Estimates for ideal, clean interfaces

tetragonal W2B (001) covered by rhombohedral perovskite LaCuO3 (01-12) by estimated r2SCAN+rVV10 → interface separation energy 6.47 J m⁻²